Estimates, from a fitted model

Columns: ML-estimated formation enthalpy [eV/atom]; ML-estimated atomic volume [Å³]
USeO4 = -2.35 15.34
ThAg3F7 = -2.57 14.97
protactinium(V) fluoride = -3.88 15.37
strontium plutonate = -3.45 15.48
Th5Nb3 = -0.06 26.9
AmH8O3F5 = -1.96 9.40
SrPu0.99U0.01O3 = -3.45 15.50
UAg2 = 0.06 20.7
Rb2ThCl6 = -2.45 31.4
PuCu2 (Fd-3m) = -0.14 17.51
ThMnB8 = -0.48 9.23
Cs2ThF6 = -3.82 20.1